Estimated by a model fitted to DFT

We ran ML-r2SCAN+rVV10 on a cubic ZrIr3(100)/orthorhombic PtGe2(110) junction and found that its work of separation is 3.88 J/m².

When Pa-3 MgSe2(110) on P-43m Cu3TaS4(110) is calculated with ML-r2SCAN+rVV10, the work of separation is 0.79 J/m².

When a cubic MgSe(100)/cubic RuS2(100) junction is calculated with ML-r2SCAN+rVV10, the work of separation is 1.3 J/m².

When a hexagonal NbN(10-10)/tetragonal V8N(110) junction is calculated with ML-r2SCAN+rVV10, the work of separation is 4.39 J/m².

We ran ML-r2SCAN+rVV10 on a monoclinic TaSb2(10-1)/monoclinic MoO2(10-1) junction and found that its work of separation is 1.08 J/m².

When a cubic CoSi2(110)/cubic LaZn(111) junction is calculated with ML-r2SCAN+rVV10, the work of separation is 2.72 J/m².

When an orthorhombic ZrSi(001)/tetragonal Ta5Si3(101) junction is calculated with ML-r2SCAN+rVV10, the work of separation is 4.45 J/m².

We ran ML-r2SCAN+rVV10 on a tetragonal Ba2ZrS4(001)/cubic Pr2O3(100) junction and found that its work of separation is 0.93 J/m².

We ran ML-r2SCAN+rVV10 on a cubic BaSnO3(110)/cubic VFeSb(110) junction and found that its work of separation is 2.47 J/m².

When Pm-3m RuAl(100) on Pnma BaCu2Se2(001) is calculated with ML-r2SCAN+rVV10 (remark: this method failed a lab check: work of separation), the work of separation is 3.2 J/m².

We ran ML-r2SCAN+rVV10 on P63/mmc Ru(0001) on R-3m Sr3V2O8(0001) (remark: this method failed a lab check: work of separation) and found that its work of separation is 0.92 J/m².

When Pm-3m Ti3AlN(110) on R-3m RbTbS2(10-14) is calculated with ML-r2SCAN+rVV10 (remark: this method failed a lab check: work of separation), the work of separation is 1.99 J/m².

We ran ML-r2SCAN+rVV10 on a tetragonal Nb4N5(100)/orthorhombic Hf3AlN(010) junction and found that its work of separation is 4.26 J/m².

When a W(110) [Pm-3n]/orthorhombic LiB3O5(100) junction is calculated with ML-r2SCAN+rVV10 (remark: this method failed a lab check: work of separation), the work of separation is 1.33 J/m².

We ran ML-r2SCAN+rVV10 on an orthorhombic NiB(111)/orthorhombic Cu2MgSiS4(010) junction (remark: this method failed a lab check: work of separation) and found that its work of separation is 0.92 J/m².

When a cubic Li(110)/cubic TiPtGe(110) junction is calculated with ML-r2SCAN+rVV10 (remark: this method failed a lab check: work of separation), the work of separation is 2.28 J/m².

When CuPd(110) on MoB(112) (α-MoB structure) is calculated with ML-r2SCAN+rVV10 (remark: this method has passed no lab check, and failed one on pairs that react), the work of separation is 3.87 J/m².

We ran ML-r2SCAN+rVV10 on a rhombohedral RbHoSe2(10-14)/hexagonal Na3Sb(0001) junction and found that its work of separation is 0.5 J/m².

When a cubic Cr3Si(100)/hexagonal NbN(10-12) junction is calculated with ML-r2SCAN+rVV10, the work of separation is 4.1 J/m².

When a tetragonal MoSi2(001)/hexagonal Hf(10-11) junction is calculated with ML-r2SCAN+rVV10, the work of separation is 4.19 J/m².

When P6/mmm AlB2(0001) on F-43m ZnTe(111)B is calculated with ML-r2SCAN+rVV10 (remark: this method failed a lab check: work of separation), the work of separation is 0.51 J/m².

We ran ML-r2SCAN+rVV10 on the Cr(110)/YTaO4(−111) interface (remark: this method failed a lab check: a work of adhesion's change between two substrates) and found that its work of separation is 1.69 J/m².

We ran ML-r2SCAN+rVV10 on a hexagonal Zr(0001)/monoclinic ZnSiO3(110) junction (remark: this method failed a lab check: work of separation) and found that its work of separation is 2.6 J/m².

We ran ML-r2SCAN+rVV10 on the La(111)/C49-type TiSi2(010) interface (remark: this method has passed no lab check, and failed one on pairs that react) and found that its work of separation is 2.7 J/m².

When P42/mnm IrO2(100) on Fm-3m Co2FeAl(110) is calculated with ML-r2SCAN+rVV10, the work of separation is 3.42 J/m².

When a tetragonal ZnAl2Se4(100)/cubic Si(100) junction is calculated with ML-r2SCAN+rVV10, the work of separation is 1.35 J/m².

We ran ML-r2SCAN+rVV10 on a trigonal PtSe2(0001)/rhombohedral PtTe(0001) junction and found that its work of separation is 0.39 J/m².

We ran ML-r2SCAN+rVV10 on a monoclinic Pt3Si(10-1)/hexagonal NbAu2(10-11) junction and found that its work of separation is 3.07 J/m².

We ran ML-r2SCAN+rVV10 on a cubic CdSe(110)/cubic RbCl(100) junction and found that its work of separation is 0.22 J/m².

We ran ML-r2SCAN+rVV10 on a rhombohedral RbSmS2(10-14)/tetragonal FeGa3(101) junction and found that its work of separation is 1.04 J/m².

When Pm-3m Fe4N(111) on R-3m TlSbTe2(0001) is calculated with ML-r2SCAN+rVV10 (remark: this method failed a lab check: work of separation), the work of separation is 0.7 J/m².

We ran ML-r2SCAN+rVV10 on the W(110)/VN(001) interface (remark: this method has passed no lab check, and failed one on pairs that react) and found that its work of separation is 2.9 J/m².